Estimates for ideal, clean interfaces

According to ML-predicted r2SCAN+rVV10, P6_3/mmc Zr(10-11) deposited on I4_1/amd ScPO4(100) (remark: this method failed a lab check: work of separation) has a work of separation per unit area of 1.8 J/m^2. According to ML-predicted r2SCAN+rVV10, Pnma Ni2Ge(101) deposited on Pm-3m Ni3Ge(111) has a work of separation per unit area of 3.38 J/m^2. At the ML-predicted r2SCAN+rVV10 level, Fm-3m InTe(100) deposited on F-43m GaP(100) (remark: this method failed a lab check: work of separation) shows a work of separation per unit area of 0.95 J/m^2. At the ML-predicted r2SCAN+rVV10 level, I41/amd Sn(100) on Imm2 Cu2GeTe3(010) shows a work of separation per unit area of 0.58 J/m^2. At the ML-predicted r2SCAN+rVV10 level, Pnnm PtGe2(110) deposited on F-43m CdS(110) (remark: this method failed a lab check: work of separation) shows a work of separation per unit area of 0.69 J/m^2. According to ML-predicted r2SCAN+rVV10, P4/nmm LaOCl(001) deposited on Fm-3m CoO(100) has a work of separation per unit area of 0.54 J/m^2. At the ML-predicted r2SCAN+rVV10 level, I41/amd TbPO4(100) on R-3m NaHoS2(0001) shows a work of separation per unit area of 0.46 J/m^2. According to ML-predicted r2SCAN+rVV10, P6422 TaSi2(10-10) on Pm-3m FeCo(110) has a work of separation per unit area of 3.98 J/m^2. At the ML-predicted r2SCAN+rVV10 level, Fm-3m SnF3(100) deposited on Pnnm RuSb2(010) shows a work of separation per unit area of 0.6 J/m^2. According to ML-predicted r2SCAN+rVV10, P6/mmm CoSn(0001) deposited on Fm-3m PtIn2(111) has a work of separation per unit area of 2.1 J/m^2. According to ML-predicted r2SCAN+rVV10, a Re(0001) coating on VN(001) (rock salt structure) (remark: this method has passed no lab check, and failed one on pairs that react) has an interface separation energy of 2.64 J/m^2. According to ML-predicted r2SCAN+rVV10, Pnma IrSi(101) deposited on Fm-3m Xe(100) (remark: this method failed a lab check: work of separation) has a work of separation per unit area of 0.24 J/m^2.